ML estimates for possibly hypothetical materials (not calculations):

With ML-HSE06 hybrid DFT, we obtain for trigonal Ta2Mn3O8 in P-3m1 an electronic permittivity of 3.81.